Surrogate-model predictions

ML-predicted r2SCAN+rVV10 predicts that IrGe(001) (Pnma) on Ti$_{3}$InN(100) (Pm$\bar{3}$m) has a work of separation of 3.7 J/m². ML-predicted r2SCAN+rVV10 gives InTe(111) (Fm$\bar{3}$m) on TiSi$_{2}$(111) (Fddd) a work of separation of 1.1 J/m². ML-predicted r2SCAN+rVV10 predicts that Cr$_{3}$C(011) (Pnma) on HfSi$_{2}$(010) (Cmcm) has a work of separation of 4.3 J/m². ML-predicted r2SCAN+rVV10 gives TbHg(100) (Pm$\bar{3}$m) on BaAg$_{5}$(11$\bar{2}$1) (P6/mmm) a work of separation of 2.2 J/m².